| crystal | space group | system | functional | remark | result |
|---|---|---|---|---|---|
| RhSi/InAlP2(110) contact | - | - | ML-r2SCAN | - | interfacial energy σ 1.21 J m-2 |
| Mg4NiRh5 | P4/mmm | - | ML-r2SCAN | - | intraband plasma frequency 5.52 eV |
| InLa3S7V | P63 | neutral vacancy on the indium sublattice, In-rich chemical potentials | ML-r2SCAN | - | energy of formation 2.47 eV |
| ClOSr | Immm | - | ML-r²SCAN+U | - | incompressibility 35.8 GPa |
| Cl10InMg2N4Os | P-1 | - | ML-r²SCAN+rVV10 | - | hole effective mass 11.7 m_0 |
| aluminium oxyhydroxide (0 0 1) surface | P21/m | - | ML-r²SCAN+rVV10 | - | γ_surf 0.66 J m-2 |
| Co3LuY | Cmcm | - | ML-r2SCAN | - | intraband plasma frequency 2.10 eV |
| Tb/ZnO(000-1) contact | - | - | ML-r2SCAN | - | interfacial energy σ -7.10 J m-2 |
| amorphous B44Nb41Ta15 oxide | - | - | ML-r²SCAN with HSE06's shift | a learned potential made the glass; this method failed a lab check | predicted band gap energy by the Tauc method 4.40 eV |
| Al2GeO (2 1 1) surface | I-42d | - | ML-r2SCAN | - | γ_surf 0.58 J m-2 |
| nickel mononitride | Cmcm | - | ML-r2SCAN | - | electron-phonon resistivity at 300 K 23.0 μΩ·cm |
| H26Mg7Ra6 | Immm | at a temperature of 300 K | ML-r2SCAN | - | lattice thermal conductivity without isotope scattering 3.06 W m-1 K-1 |
| Ge41Si8Sb17S28Se6 glass | - | - | an ML model of a learned potential | - | ρ 4.09 g/cm3 |
| Mo | Im-3m | dilute Cu solute | ML-r2SCAN | - | heat of solution ΔH_sol from the pure element 1.12 eV |
| monolayer SnSe on a RhTe2 electrode | - | - | ML-r²SCAN+rVV10 | - | work of adhesion W_adh for rigid separation 0.43 J m-2 |
| Al3BS6Se2Sr2 | C2/m | vacancy on the strontium sublattice, growth conditions giving the lowest defect formation energy | ML-r²SCAN+rVV10 with HSE06 band edges | further charges may be stable | formation energy (E_F = E_g/2) 0.73 eV |